{"compound": "KTaO3/Y0.5Bi0.5ScO3 on NdGaO3(001)", "method": "an ML model of a dielectric-dependent hybrid + spin-orbit coupling", "remark": "this method failed a lab check", "VBM of KTaO3 relative to Y0.5Bi0.5ScO3 [eV]": -1.28}
{"compound": "NaCuMnTe2", "space_group": "P3m1", "method": "ML-HSE06", "estimated band gap [eV]": 1.79}
{"compound": "triclinic Al3Fe5O20Sr8", "space_group": "P1", "method": "ML-r2SCAN+U", "bulk modulus [GPa]": 110}
{"compound": "ferroelectric orthorhombic HfO2(100)/TeO2(110) interface, coincidence cell 3", "method": "ML-r2SCAN+rVV10", "remark": "this method failed a lab check", "interfacial work of separation [J/m^2]": 1.01}